These calculated values have been blurred a little, so none is exact

[approximate HSE06] polar orthorhombic HfO2, C_O-Ti_Hf complex: binding energy of the pair in charge state +2 = 1.72 eV